ML estimates for possibly hypothetical materials (not calculations)

crystal & symmetry & method & HSE06 electronic dielectric constant \\
\hline
orthorhombic GdInWO$_6$ & #33 & ML-HSE06, on the structure from r2SCAN & 4.4 \\